A fitted model's guesses.

* Cs2UOCl5 in I4mm, #107: ML-r2SCAN+U and HSE06 largest longitudinal d 8.6 pC/N
* CaMg2Tl6Sn3Te12 in I-42m: ML-r2SCAN+rVV10 and r2SCAN largest longitudinal d 6.3 pC/N
* lanthanum(III) oxide in P3121, #152: ML-r²SCAN largest longitudinal d 6.7 pC/N
* BaNa2GaBrS3 in P1: ML-r2SCAN+rVV10 and r2SCAN largest longitudinal d 12.4 pC/N
* CaZnB2O5 in C2, #5: ML-r²SCAN largest longitudinal d 11.7 pC/N
* Zn2SnGeAs4 in I-4: ML-r²SCAN largest longitudinal d 1.1 pC/N
* Si16TeS31 in C2: ML-r²SCAN largest longitudinal d 4.1 pC/N
* CaMn2ZrO6 in R3, #146: ML-r²SCAN largest longitudinal d 6.6 pC/N
* CuBe2GaN4 in I-42m: ML-r²SCAN largest longitudinal d 1.1 pC/N
* PmPdBi in F-43m: ML-r2SCAN+rVV10 and r2SCAN largest longitudinal d 3.3 pC/N
* CsAu(BrO3)4 in C2, #5: ML-r²SCAN largest longitudinal d 11.6 pC/N
* KVSbF6 in P3, #143: ML-r2SCAN+U+rVV10 and HSE06 largest longitudinal d 41.8 pC/N
* Ca4Zr4Ge7BO28 in P1, #1: ML-r²SCAN largest longitudinal d 5.7 pC/N
* MgCdZn2S4 in I-42m: ML-r²SCAN largest longitudinal d 3.8 pC/N
* CuCdAlS3 in Cm, #8: ML-r²SCAN largest longitudinal d 4.2 pC/N
* Sc(SiO3)F in P-62c, #190: ML-r2SCAN+U and HSE06 largest longitudinal d 2.1 pC/N
* ordered CdTe0.5Se0.5 in P-4m2, #115: ML-r²SCAN largest longitudinal d 4.1 pC/N
* Ca6Co(CN2)2N3 in P21212, #18: ML-r2SCAN and PBEsol+U largest longitudinal d 7.9 pC/N
* Cd2GeSiAs4 in I-4, #82: ML-r²SCAN largest longitudinal d 1.1 pC/N
* La6Ag6Te6SeS3O2 in Cm, #8: ML-r²SCAN largest longitudinal d 3.9 pC/N
* AgScSe2 in R3m: ML-r2SCAN+rVV10 and r2SCAN largest longitudinal d 12.1 pC/N
* SrAg2SiSe3Te in P1, #1: ML-r2SCAN+rVV10 and r2SCAN largest longitudinal d 17.1 pC/N
* CdSnAsP in Cc: ML-r2SCAN+rVV10 and r2SCAN largest longitudinal d 1.3 pC/N
* Sr7H12Cl2 in P-6, #174: ML-r²SCAN largest longitudinal d 2.2 pC/N
* BeAg2GeSeS3 in P1, #1: ML-r2SCAN+rVV10 and r2SCAN largest longitudinal d 5.7 pC/N
* nowackiite (Cu6Zn3As4S12): ML-r²SCAN largest longitudinal d 1.6 pC/N
* Al9Hf2O16(BO3) in Cm, #8: ML-r²SCAN largest longitudinal d 4.6 pC/N
* Rb2CdSnS4 in I-42m, #121: ML-r²SCAN largest longitudinal d 4.5 pC/N
* SrCeFe2SO10 in P21: ML-r2SCAN+U largest longitudinal d 7.2 pC/N
* Sr2VAg3B2O9 in R3c, #161: ML-r²SCAN largest longitudinal d 7.2 pC/N
* MgGa4P4S in R3m, #160: ML-r²SCAN largest longitudinal d 1.1 pC/N
* TiFe2B2MoO10 in Pc, #7: ML-r2SCAN+U and HSE06 largest longitudinal d 3.9 pC/N